Estimated by a model fitted to DFT

Ga(010)/Ti-terminated Ti₅Si₃(10−11) by surrogate r2SCAN+rVV10 (remark: this method has passed no lab check, and failed one on pairs that react) -> ideal work of separation 3.11 J m-2
Fm-3m Rh(111) on P-31m SrSb2O6(11-20) by surrogate r2SCAN+rVV10 (remark: this method failed a lab check: work of separation) -> ideal work of separation 2.08 J m-2